# A fitted model's guesses for known or invented materials (not simulated directly)

Formula & Symmetry & System & Functional & Antisite pair formation energy (nearby sites) [eV] \\
\hline
La8ZrTi7Se28 & Cmc21 & La and Ti on each other's sites, charge: 0 & ML-DFT-r2SCAN & 2.3 \\
bismuth telluride & Pnma & Bi–Te antisite pair, charge: 0 & ML-r2SCAN+rVV10 & 1.1 \\
Cr$_2$ZrO$_8$ & C2/m & Cr–Zr antisite pair, charge: 0 & ML-r2SCAN+rVV10 & 1.8 \\
Zr5ZnP3 & P63/mcm & P and Zn on each other's sites, charge: 0 & ML-DFT-r2SCAN & 1.4 \\